Estimated by a model fitted to DFT

{"formula": "monoclinic HfO2", "sg": "P21/c", "case": "C on Hf's site next to Ta on Hf's site", "xc": "estimated DFT-HSE06", "complex binding energy for C_{Hf}• + Ta_{Hf}• → (C_{Hf}-Ta_{Hf})•• (positive if bound) [eV]": 0.29}
{"formula": "quartz (silicon dioxide)", "sg": "No. 154", "case": "Be_{Si}-Ge_{Si} pair", "xc": "ML-DFT-HSE06", "complex binding energy for neutral defects (positive if bound) [eV]": 0.27}
{"formula": "alpha-aluminium oxide", "sg": "No. 167", "case": "Be_{Al}-Zr_{Al} pair", "xc": "ML-predicted DFT-HSE06", "complex binding energy for p-type limit, EF = Ev (positive if bound) [eV]": -0.31}